Surrogate-model predictions

[estimated HSE06] hexagonal La2O3, oxygen vacancy beside chlorine on the oxygen site: binding energy at E_F = mid-gap = 0.15 eV
[ML-HSE06] zinc-blende GaAs, N on As's site next to Ta on Ga's site: binding energy for N_As(0) + Ta_Ga(+2) → N_As–Ta_Ga(+2) = -0.07 eV
[ML-estimated HSE06] beta-Si3N4, Mg replacing a Si atom beside Ga in place of one N atom: binding energy with the Fermi level at the valence band's top = 5.86 eV
[ML-predicted HSE06] GaSb-I, Se_Sb substitutional defect and the C_Ga substitutional defect side by side: binding energy for C_Ga(-1) + Se_Sb(+1) → C_Ga–Se_Sb(0) = 0.78 eV